ML estimates for possibly hypothetical materials:

[ML-r2SCAN+rVV10] orthorhombic Gd3Ti5CdTe4Se10 in Pmmm: incompressibility = 50 GPa
[ML-r²SCAN] cubic ScCo3B in Pm-3m, (111)-oriented surface: E_surf = 2.4 J m-2
[ML-r²SCAN] amorphous magnesium lanthanum oxynitride (La/(Mg+La) = 0.35, N/(N+O) = 0.21) (remark: a learned potential made the glass): form. energy = -2.5 eV atom⁻¹
[ML-r2SCAN+rVV10] F-43m NbFeSb(110) on P-31m PbSb2O6(10-12) (remark: this method failed a lab check): work of interfacial separation = 2.3 J m-2
[ML-r²SCAN] monoclinic Fe2NiIr8 in C2/m, (11-2)-oriented surface: E_surf = 2.4 J m-2
[ML-r²SCAN] Ti7Ga3Re7Si29Tc2 in P21/m, (001) surface: E_surf = 1.9 J m-2
[ML-r2SCAN+rVV10 with HSE06 band edges] orthorhombic Sc2S3(001) covered by hexagonal Zr5Al3C(10-10) (remark: this method failed a lab check): n-type barrier height = 0.1 eV
[ML-HSE06+SOC] In0.25Ga0.75As0.75Sb0.25/In0.125Ga0.875As0.4375P0.5625 heterojunction grown on InP(001) (remark: this method failed a lab check): valence band offset ΔEv (positive if lower in In0.125Ga0.875As0.4375P0.5625) = 0.2 eV
[ML-r²SCAN] Hf6O in P-31m: electrical resistivity at 300 K = 49 uOhm cm
[ML-r²SCAN] AlPO4 in P-6m2, (10-11) surface, from the bulk band edges: ionization energy = 8.5 eV
[ML-r2SCAN+rVV10] amorphous Bi0.6Nb0.25Ge0.11Al0.04O1.8 (remark: a learned potential made the glass): energy of formation from the elements = -1.9 eV atom⁻¹
[ML-HSE] monoclinic LiZnAlS3 in Cc, antisite S on the Zn sublattice (remark: further charges may be stable): ε(0/+) − Ev = 1.0 eV